# Values estimated by a neural network for known or invented materials (not first-principles results)

ML-r²SCAN gives Ti5Ta5V2 (C2/m, #12) a maximum plasma energy ħω_p of 3.29 eV.

ML-r²SCAN gives Sc3P2Te (P-3m1) a maximum plasma energy ħω_p of 3.95 eV.

ML-r²SCAN predicts that FeRh2Pt (P4/mmm) has a maximum plasma energy ħω_p of 6.30 eV.

ML-r²SCAN predicts that Al4Ga8Ni15AgIr6 (P2, #3) has a maximum plasma energy ħω_p of 3.27 eV.

ML-r²SCAN gives Ba3Cu2Tm9 (P-4m2) a maximum plasma energy ħω_p of 1.68 eV.

ML-r²SCAN predicts that Sc3HfO (Cm, #8) has a maximum plasma energy ħω_p of 2.02 eV.

ML-r²SCAN predicts that Ca8Au5 (C2/m) has a maximum plasma energy ħω_p of 3.00 eV.

ML-r²SCAN predicts that Y6RhIn5 (Cmmm, #65) has a maximum plasma energy ħω_p of 2.82 eV.

ML-r²SCAN predicts that Mn2Ti3Mo (C2/m, #12) has a maximum plasma energy ħω_p of 2.84 eV.

ML-r²SCAN predicts that La6OsAg5 (Cmmm, #65) has a maximum plasma energy ħω_p of 3.63 eV.

ML-r²SCAN gives Zr2Mg2Ge (C2/c, #15) a maximum plasma energy ħω_p of 2.91 eV.

ML-r²SCAN gives Y4Pt5Ti (P4/mmm, #123) a maximum plasma energy ħω_p of 5.62 eV.

ML-r²SCAN gives Ta2Ru3Ga (Pc, #7) a maximum plasma energy ħω_p of 3.74 eV.

ML-r²SCAN gives BaY3 (Cm, #8) a maximum plasma energy ħω_p of 1.61 eV.

ML-r²SCAN gives h-ScRuSi a maximum plasma energy ħω_p of 4.29 eV.

ML-r²SCAN gives Ba2AlNi3 (Cm, #8) a maximum plasma energy ħω_p of 3.51 eV.

ML-r²SCAN predicts that Ta6NiFe5 (P3m1, #156) has a maximum plasma energy ħω_p of 2.86 eV.

ML-r²SCAN gives MgAu2Sn2 (C2/m, #12) a maximum plasma energy ħω_p of 6.82 eV.

ML-r²SCAN predicts that ScZrRhSi2 (C2/m, #12) has a maximum plasma energy ħω_p of 3.10 eV.

ML-r²SCAN gives Nb2Al5Ir5Os8 (P4/mmm) a maximum plasma energy ħω_p of 5.19 eV.

ML-r²SCAN predicts that TiRh4CuIn2 (P4/mmm) has a maximum plasma energy ħω_p of 3.46 eV.

ML-r²SCAN predicts that Ca2Zn (I4/mmm) has a maximum plasma energy ħω_p of 5.04 eV.

ML-r²SCAN gives NbVTaMo2 (P21/m, #11) a maximum plasma energy ħω_p of 6.09 eV.

ML-r²SCAN predicts that HfZrGa4W (I4/m, #87) has a maximum plasma energy ħω_p of 3.86 eV.

ML-r²SCAN predicts that Ta3Co4Ge4 (Immm, #71) has a maximum plasma energy ħω_p of 2.34 eV.

ML-r²SCAN predicts that La2CoNi3P4 (P-4m2, #115) has a maximum plasma energy ħω_p of 3.40 eV.

ML-r²SCAN gives PtHf4In5 (P4/mmm, #123) a maximum plasma energy ħω_p of 4.94 eV.

ML-r²SCAN predicts that CaTaNi4Al2 (P4/mmm, #123) has a maximum plasma energy ħω_p of 4.31 eV.

ML-r2SCAN+rVV10 gives Ra2IrAgN (P4/mmm) a maximum plasma energy ħω_p of 5.99 eV.

ML-r²SCAN predicts that Y2MgTi (Amm2, #38) has a maximum plasma energy ħω_p of 1.83 eV.

ML-r²SCAN predicts that Ce2Cu5Ge2Pd2Se13 (P-3m1, #164) has a maximum plasma energy ħω_p of 1.56 eV.

ML-r²SCAN gives Sr2CaHg3 (P-3m1, #164) a maximum plasma energy ħω_p of 4.79 eV.